Properties predicted by machine learning (not first-principles results).

amorphous Ta36Nb34Ag26Pb4 oxide by ML-r2SCAN+rVV10 (remark: a learned potential made the glass) -> average cation coordination 5.66